{"formula": "Cs2NbOBr5", "sg": "I4mm, tetragonal", "xc": "ML-r2SCAN+rVV10", "average electron effective mass [mₑ]": 2.04}
{"formula": "InP3S4Cl4", "sg": "P-1", "xc": "ML-r2SCAN+rVV10", "average electron effective mass [mₑ]": 2.49}